Learned estimates of DFT results for possibly hypothetical materials (not first-principles results)

Compound	Method	Remark	Predicted Eg (Tauc) [eV]
Se0.67Ag0.18S0.15 glass	ML-r2SCAN with HSE06's shift	a learned potential made the glass; this method failed a lab check	0.8